Properties predicted by machine learning for real and hypothetical materials.

Calculations on a hafnium substitutional on yttrium (Hf_Y) in cubic KY₃F₁₀ with ML-r2SCAN with HSE06 band edges (remark: further charges may be stable) yield a (0/−) level relative to the valence band maximum of 8.40 eV.
With ML-DD-RSH-CAM, we obtain for a magnesium substitutional on gallium (Mg_Ga) in tetragonal Ga₄GeSb₂Te (I-42m) (remark: further charges may be stable) a (0/−) level relative to the valence band maximum of 0.00 eV.
Calculations on a gold substitutional on gallium (Au_Ga) in monoclinic Ga₂O₃ (C2/m) with ML-HSE06 (remark: further charges may be stable) yield a (0/−) level relative to the valence band maximum of 2.82 eV.
Calculations on Ag on Hg's site in Ag2HgGeS4 (I-42m) with ML-r2SCAN+rVV10 with HSE06 band edges (remark: further charges may be stable) yield a (0/−) level relative to the valence band maximum of 0.13 eV.
Calculations on N on Se's site in AlSiSe3 (P-31m) with ML-r2SCAN+rVV10 with HSE06 band edges (remark: further charges may be stable) yield a (0/−) level relative to the valence band maximum of 0.71 eV.
Calculations on an aluminum-on-scandium antisite defect (Al_Sc) in orthorhombic ScAlSiO₅ (Pnma) with ML-r2SCAN with HSE06 band edges (remark: further charges may be stable) yield a (0/−) level relative to the valence band maximum of 6.05 eV.
Calculations on K on Ba's site in BaMnFeAs2 (I-4m2) with ML-r2SCAN+rVV10 with HSE06 band edges (remark: further charges may be stable) yield a (0/−) level relative to the valence band maximum of 0.07 eV.
Calculations on a bismuth substitutional on sulfur (Bi_S) in monoclinic C₅H₆OS₂ (P2₁/c) with ML-HSE06 (remark: further charges may be stable) yield a (0/−) level relative to the valence band maximum of 2.56 eV.
With ML-HSE06, we obtain for an aluminum substitutional on silicon (Al_Si) in cubic TiFeRuSi (F-43m) (remark: further charges may be stable) a (0/−) level relative to the valence band maximum of 0.00 eV.
Calculations on W vacancy in GaWN3 (P21/m) with ML-r2SCAN with HSE06 band edges (remark: further charges may be stable) yield a (0/−) level relative to the valence band maximum of 1.90 eV.
With ML-r2SCAN+rVV10 with HSE06 band edges, we obtain for a lithium substitutional on tin (Li_Sn) in orthorhombic SnS (Pnma) (remark: further charges may be stable) a (0/−) level relative to the valence band maximum of 0.00 eV.
Calculations on N on O's site in Li2O2 (P-62m) with ML-r2SCAN with HSE06 band edges (remark: further charges may be stable) yield a (0/−) level relative to the valence band maximum of 3.05 eV.
Calculations on O on Te's site in Nd3Te2AsS (P-1) with ML-r2SCAN+rVV10 with HSE06 band edges (remark: further charges may be stable; 4f levels left out) yield a (0/−) level relative to the valence band maximum of 1.36 eV.
Calculations on a vacancy on the bismuth sublattice (V_Bi) in monoclinic BiRuTe (P2₁/c) with ML-r2SCAN with HSE06 band edges (remark: further charges may be stable) yield a (0/−) level relative to the valence band maximum of 0.50 eV.
With ML-r2SCAN+rVV10 with HSE06 band edges, we obtain for a nitrogen substitutional on arsenic (N_As) in tetragonal InAlAs₂ (P-4m2) (remark: further charges may be stable) a (0/−) level relative to the valence band maximum of 1.52 eV.
Calculations on a carbon substitutional on sulfur (C_S) in monoclinic SmSbS₃ (P2₁/c) with ML-DD-RSH-CAM (remark: further charges may be stable; 4f levels left out) yield a (0/−) level relative to the valence band maximum of 1.32 eV.
With ML-r2SCAN with HSE06 band edges, we obtain for Al on Ge's site in Na2GeSe3 (P21/c) (remark: further charges may be stable) a (0/−) level relative to the valence band maximum of 0.77 eV.
Calculations on a nitrogen substitutional on sulfur (N_S) in trigonal LiMgZnPS (P3m1) with ML-r2SCAN+rVV10 with HSE06 band edges (remark: further charges may be stable) yield a (0/−) level relative to the valence band maximum of 0.07 eV.
Calculations on an iron substitutional on gallium (Fe_Ga) in monoclinic GaAl₃N₄ (Pm) with ML-HSE06 (remark: further charges may be stable) yield a (0/−) level relative to the valence band maximum of 3.31 eV.
With ML-DD-RSH-CAM, we obtain for a lithium substitutional on zinc (Li_Zn) in tetragonal ZnBeGe₂N₄ (I-4) (remark: further charges may be stable) a (0/−) level relative to the valence band maximum of 0.93 eV.
With ML-r2SCAN+rVV10 with HSE06 band edges, we obtain for a potassium substitutional on barium (K_Ba) in orthorhombic BaYCuO₃ (Cmcm) (remark: further charges may be stable) a (0/−) level relative to the valence band maximum of 0.59 eV.
Calculations on a zinc-on-silver antisite defect (Zn_Ag) in trigonal AgZnAlF₆ (P-31c) with ML-DD-RSH-CAM (remark: further charges may be stable) yield a (0/−) level relative to the valence band maximum of 7.28 eV.
Calculations on a scandium interstitial (Scᵢ) in tetragonal YScRh₂Te₂ (P-4m2) with ML-HSE06 (remark: further charges may be stable) yield a (0/−) level relative to the valence band maximum of 1.04 eV.
Calculations on a nitrogen substitutional on germanium (N_Ge) in tetragonal CdGeP₂ (I-42d) with ML-DD-RSH-CAM (remark: further charges may be stable) yield a (0/−) level relative to the valence band maximum of 1.22 eV.